Estimates for ideal, clean interfaces

estimated r²SCAN+rVV10 gives MgF₂(100) covered by NbP(103) (remark: this method failed a lab check: work of separation) a work per unit area to separate the interface into two free surfaces of 0.3 J m⁻². estimated r²SCAN+rVV10 gives Pt₃Sn(111)/rock salt-type KBr(110) (remark: this method failed a lab check: a work of adhesion's change between two substrates) a reversible work per unit area to separate the interface into two free surfaces of 0.55 J m⁻².